crystal, space group, system, theory, remark, result
InSc3P4, P-43m, "interstitial Sc, in the growth that favours it most", ML-r2SCAN with HSE06 band edges, further charges may be stable, defect formation energy at mid-gap 2.1 eV
Mg2InTaO6(10-1) surface, P2_1/c, -, ML-DFT (r2SCAN), -, ionization energy 6.5 eV
Sr2Zn2As3, C2/m, -, ML-r2SCAN+rVV10, without LO-TO splitting, highest phonon wavenumber at q = 0 (without LO–TO splitting) 243 cm⁻¹
YHf2Sb, Cmcm, (130) surface, ML-DFT (r2SCAN), -, r²SCAN adsorption energy of H -1.3 eV